Machine-learning estimates, not calculations

BN (boron nitride) in #216, C atom occupying a N lattice site next to a Ti atom occupying a B lattice site
functional: ML-estimated HSE
remark: shallow levels aren't counted
(0/-1) CTL above the VBM: 5.06 eV

A-type lanthanum(III) oxide, S atom occupying an O lattice site next to a Si atom occupying an O lattice site
functional: ML-estimated HSE
association energy for neutral defects (> 0 is attractive): 1.12 eV